A fitted model's guesses for materials that may not exist

## orthorhombic GaSe3Si5 (Imm2)
ML-DFT (r2SCAN) results
bulk elastic modulus: 36.8 GPa